Estimates for ideal, clean interfaces

estimated r2SCAN+rVV10 predicts that β-WP2(010)/monoclinic As2Te3(100) (remark: this method failed a lab check: work of separation) has a work of separation of 0.45 J/m².
estimated r2SCAN+rVV10 gives orthorhombic Ca2Ge(001)/γ-AgI(111)A a work of separation of 1.26 J/m².
estimated r2SCAN+rVV10 predicts that orthorhombic PtGe2(010)/orthorhombic CaH2(011) (remark: this method failed a lab check: work of separation) has a work of separation of 1.32 J/m².
estimated r2SCAN+rVV10 predicts that α-Pa(101)/sulvanite-type Cu3TaTe4(110) (remark: this method failed a lab check: work of separation) has a work of separation of 1.86 J/m².
estimated r2SCAN+rVV10 gives Cmcm Pd3Te2(010) on Cmc21 SrBi2Ta2O9(100) (remark: this method failed a lab check: work of separation) a work of separation of 0.91 J/m².
estimated r2SCAN+rVV10 predicts that the zircon-structured YVO4(110)–Sb(0001) interface (remark: this method failed a lab check: a work of adhesion's change between two substrates) has a work of separation of 0.28 J/m².
estimated r2SCAN+rVV10 gives Fm-3m Co2MnSi(110) on P6/mmm ThNi2(10-11) a work of separation of 3.45 J/m².
estimated r2SCAN+rVV10 predicts that tetragonal TiAl3(112)/orthorhombic LaRh(010) has a work of separation of 2.05 J/m².
estimated r2SCAN+rVV10 gives cubic Cu3NbS4(110)/perovskite YScO3(100) a work of separation of 1.12 J/m².
estimated r2SCAN+rVV10 predicts that cubic YPd3(111)/orthorhombic Ag3Sn(021) has a work of separation of 2.54 J/m².
estimated r2SCAN+rVV10 gives hexagonal BaAg5(0001)/zinc-blende BeTe(110) (remark: this method failed a lab check: work of separation) a work of separation of 0.77 J/m².
estimated r2SCAN+rVV10 gives cubic CsF(110)/cubic SrZrO3(110) a work of separation of 0.78 J/m².
estimated r2SCAN+rVV10 predicts that orthorhombic Ir2Si(010)/kesterite Cu2ZnSnS4(001) (remark: this method failed a lab check: work of separation) has a work of separation of 1.76 J/m².
estimated r2SCAN+rVV10 predicts that monoclinic TiO(20-1)/cubic TaN(100) has a work of separation of 1.78 J/m².
estimated r2SCAN+rVV10 predicts that monoclinic Ga4GeO8(001)/cubic RbCaF3(110) has a work of separation of 1.4 J/m².
estimated r2SCAN+rVV10 gives cubic CoGa(110)/cubic HoTl(100) a work of separation of 3.01 J/m².